Approximate values: calculated results with some random noise added.

The grain boundary segregation energy per defect that approximate r2SCAN (VASP, on a learned potential's structure, cutoff ev: 450, mesh ang: 32, semicore: True) assigns to a Σ3(111) twin boundary in Mo with O occupying interstitial position 1 is about -2.10 eV.
We consider a (10-12) grain boundary in ruthenium with sulfur replacing the host atom at the compressed site, for which the approximate r2SCAN (Ansatz, relaxing) grain boundary segregation energy per defect is -1.79 eV.
For the grain boundary segregation energy per defect of the Σ5(210) GB of Ir with the loose-site Ir atom replaced by Cl, approximate r2SCAN (Ansatz, on a learned potential's structure, mesh ang: 24) yields about -2.40 eV.
Next is the Rh Σ11(113) GB with H segregated to interstitial site 1 in a 2× supercell, where approximate DFT (r2SCAN) puts the grain boundary segregation energy per defect at about -0.19 eV.
Checked the approximate r2SCAN (VASP, on a learned potential's structure, coarse mesh) grain boundary segregation energy per defect for Ir Σ5(210) GB (×2 cell) + P_i (site 1) + B_i (site 2) and got about -1.9 eV.
Approximate DFT (r2SCAN) | a (20-21) grain boundary in Ru with S in hole 1 and O for its roomy atom | grain boundary segregation energy per defect | about -1.97 eV
The approximate HSE06 (Ansatz, on a learned potential's structure, coarse mesh) grain boundary segregation energy per defect for the Σ19(331) Rh grain boundary (model 2, 3× cell) co-doped with H (interstitial site 2) and O (tight substitutional site) is 0.1 eV.
If you need the grain boundary segregation energy per defect for a Σ19(116) grain boundary in Mo with O in hole 3 and S for its roomy atom and O for its tight atom, approximate DFT (r2SCAN) gives about -1.92 eV.
The entry for a (10-12) grain boundary in ruthenium with sulfur replacing the host atom at the compressed site records the approximate r2SCAN (Ansatz, on a learned potential's structure, mesh ang: 32) grain boundary segregation energy per defect as -1.93 eV.
We consider a Σ11(113) grain boundary in Cu with S in hole 2 and O for its tight atom, in a 2-fold cell, for which the approximate r2SCAN (Ansatz, on a learned potential's structure, coarse mesh) grain boundary segregation energy per defect is -0.4 eV.
Using approximate LDA (Quantum ESPRESSO, on a learned potential's structure, mesh ang: 38), we find that the grain boundary segregation energy per defect for the Cu Σ11(113) GB (3× supercell) with S substituted at its most open site is about -0.5 eV.
Evaluating the grain boundary segregation energy per defect for a (10-15) GB in Ru (configuration 2) with interstitial O at site 3 with approximate DFT (r2SCAN) gives -2.47 eV.
With approximate LDA (Quantum ESPRESSO, on a learned potential's structure), the grain boundary segregation energy per defect for the S-doped Mo Σ5(310) GB (interstitial site 3) is about -2.42 eV.
Going by approximate r2SCAN (Ansatz, mesh ang: 32), the grain boundary segregation energy per defect for the Co Σ11(113) GB with C segregated to interstitial site 1 in a 2× supercell should be about -0.7 eV.
What does approximate LDA (VASP, on a learned potential's structure) give for the grain boundary segregation energy per defect of a Σ5(210) grain boundary in Mo with vacancies at both the loose and tight sites? about -2.05 eV.
The approximate r2SCAN (Ansatz, on a learned potential's structure, coarse mesh) result for the grain boundary segregation energy per defect of a Σ27(115) grain boundary in Cu with S for its roomy atom, in a 2-fold cell is -1.0 eV.
Next is the C-doped Cu Σ5(210) GB (interstitial site 1), where approximate r2SCAN (VASP, on a learned potential's structure, cutoff ev: 450, mesh ang: 32) puts the grain boundary segregation energy per defect at -0.75 eV.
The approximate DFT (r2SCAN) grain boundary segregation energy per defect for a Σ3(111) twin boundary in Ir with H occupying interstitial position 1 is -0.67 eV.
